monoclinic Ca₅Co₂ [C2/c] | ML-r²SCAN | E: 35 GPa
amorphous Zr71Ta23Cu6 | ML-r²SCAN (remark: a learned potential made the glass) | average bond length: 3.13 angstrom